Learned estimates of DFT results for materials that may not exist:

Compound  Symmetry  Case  Method  Remark  Result
PbHfO3  P21/m  (100) surface, from the bulk band edges  ML-DFT-r2SCAN  -  electron affinity 2.13 eV
CoCuSe₄  P2₁/c  -  ML-DFT-r2SCAN  -  states at Fermi level 0.345 per eV per atom
TaAs₂(201̄) on an YInO₃(112̄0) substrate  -  -  ML-r2SCAN+rVV10 with HSE06 band edges  this method failed a lab check  hole barrier 3.16 eV
NaBa₃OsO₆  R3̄c  at 300 kelvin  ML-DFT-r2SCAN  -  lattice thermal conductivity (c) 4.7 W/(m K)
SnBrCl  Pnma  -  ML-r2SCAN+rVV10  -  Poisson ratio 0.249
ordered Hf₂BiSb₀.₅As₀.₅  P3̄m1  -  ML-DFT-r2SCAN  -  reflectance (633 nm) 46.2 %
Fr₃FeI₄F  Cm  -  ML-r2SCAN+U  -  largest atomic moment 3.43 μB
Ba₂Mo₂O₄(OH)F₇  P1  -  ML-DFT-r2SCAN  -  Young's modulus 54 GPa
MgVPd₆  P4/mmm  -  ML-DFT-r2SCAN  -  interband ε2 (1.5 eV) 46.5
Sc₆Ti₁₀Mn₂Ir₁₇Pt₃  R3m  -  ML-DFT-r2SCAN  -  daylight through a 10 nm film 18.3 %
C₁₂H₄F₄I₂N₂  P1̄  -  ML-r2SCAN+rVV10  -  estimated least direct gap slope with log volume 0.92 eV
LaYCo₄Ge₄  P4/mmm  -  ML-DFT-r2SCAN  -  largest spin moment within a sphere 1.07 μB
ordered Hf₀.₂₅Zr₀.₇₅TeSe₀.₂₅S₀.₇₅  Pmmm  -  ML-r2SCAN+rVV10  -  volume 27.4 Å³/atom
ZrCrSi  Pnma  -  ML-DFT-r2SCAN  -  vibrational free energy (200 K) 28.6 meV/atom
Sr₃La₃Zn₅Ag  P4/mmm  -  ML-DFT-r2SCAN  -  colour CIELAB (L*) 83.3
Ac₂NTeF  I4̄m2  -  ML-r2SCAN+rVV10 shifted to the HSE06 gap  -  refractive index at 589 nm (across c) 2.71
SrRu₂O₅  P1̄  -  ML-r2SCAN shifted to the HSE06 gap  -  birefringence at 589 nm 1.15
Sc₈Al₂Sn  C2/m  -  ML-DFT-r2SCAN  -  reflectance (650 nm) 54.3 %
Li₃Cd₂SbO₆  C2/m  -  ML-r2SCAN shifted to the HSE06 gap  -  birefringence at 589 nm 0.042
(100)-oriented La₄Ti₃O₁₂ surface  Pmma  -  ML-DFT-r2SCAN  -  estimated gap at face 2.70 eV
LaIrZn  Cm  -  ML-DFT-r2SCAN  -  volume 21.4 Å³/atom
Sc₂ZrNbN₄  P2/m  -  ML-DFT-r2SCAN  -  mean sound speed 5.92 km/s
ordered Nb₁.₅Ta₀.₅Mn  I4/m  -  ML-DFT-r2SCAN  -  magnon bandwidth 279 meV
Sr2ZrIn4Sb  I4/mmm  -  ML-DFT-r2SCAN  -  colour CIELAB (L*) 81.0